{"formula": "AgHg2BS4", "sg": "I-4", "xc": "ML-DFT-r2SCAN", "CBM effective mass [m_e]": 0.136}
{"formula": "Lu2HgSiO6", "sg": "P21/c", "xc": "ML-r2SCAN+rVV10", "CBM effective mass [m_e]": 0.60}